Estimated by a model fitted to DFT

## Sr₂GeSe₄(100) grown on Lu₂Sn₂O₇(110)
ML-estimated r²SCAN+rVV10 results
ideal work of separation: 1.01 J/m²

## F-43m GaN(111)B on P63/mmc LiO(0001)
ML-estimated r²SCAN+rVV10 results
ideal work of separation: 2.24 J/m²

## Fm-3m Rh(110) on Fm-3m LaSe(100)
ML-estimated r²SCAN+rVV10 results
ideal work of separation: 2.9 J/m²

## Ir(110) grown on Sm₂O₂Se(011̄1)
ML-estimated r²SCAN+rVV10 results
remark: this method failed a lab check: work of separation
ideal work of separation: 1.98 J/m²